Rough figures, taken from calculations and perturbed at random

Compound & Space group & System & Functional & Remark & Result \\
\hline
monoclinic HfO2 & - & 1NN complex of the Sr-on-Hf substitution with substitutional Al on the Hf site & approximate HSE06 & - & reaction energy gain for Al_Hf(-1) + Sr_Hf(-2) → Al_Hf–Sr_Hf(-3) 0.52 eV \\
Hf0.5Zr0.5O2 in hafnia's polar orthorhombic form, with Hf and Zr in alternate (001) planes & - & 1NN complex of Al at a site normally held by Hf with Sr substituting for Hf & approximate HSE06 & the host may rearrange around Al_Hf–Sr_Hf(-1) & energy released by the reaction Al_Hf(-1) + Sr_Hf(0) → Al_Hf–Sr_Hf(-1) 1.25 eV \\
InGaZnO4 & P2/m & one Si atom in place of a host Ga atom adjacent to O at an interstitial site, an ordered alloy & approximate HSE06 & - & fixed-charge binding energy (q = +1) 0.44 eV \\
4H-SiC & P63mc & F substituting for C adjacent to substitutional P on the C site & approximate HSE06 & - & binding energy with the Fermi level at the conduction band's bottom 1.59 eV \\
β-Ga2O3 & - & Al on Ga's site next to N on O's site & approximate HSE06 & Al_Ga–N_O(+3) has rearranged away from the named sites & energy released by the reaction Al_Ga(0) + N_O(+3) → Al_Ga–N_O(+3) -0.22 eV \\
β-Si3N4 & - & P on the Si site beside Ge replacing a Si atom & approximate HSE06 & - & binding energy (positive if they attract) (Ge_Si(0) + P_Si(+1) → Ge_Si–P_Si(+1)) 0.04 eV \\
baddeleyite (ZrO2) & - & complex of one Ca atom in place of a host Zr atom and Ca at a site normally held by Zr at nearest-neighbour separation & approximate HSE06 & the host may rearrange around Ca_Zr–Ca_Zr(+1); a lower state of Ca_Zr–Ca_Zr(+1) may be missing; the host may rearrange around Ca_Zr(0) & binding energy (positive if they attract) (Ca_Zr(0) + Ca_Zr(0) + h⁺ → Ca_Zr–Ca_Zr(+1)) 0.77 eV \\
wurtzite GaN & - & Fe_Ga substitutional defect and the Ga vacancy on neighbouring sites & approximate HSE06 & - & energy released by the reaction Fe_Ga(0) + v_Ga(-3) → Fe_Ga–v_Ga(-3) -0.26 eV \\